Estimates for ideal, clean interfaces

With surrogate r2SCAN+rVV10, we obtain for cubic LaH2(110) covered by cubic PrPt2(110) an interface separation energy of 2.3 J/m2.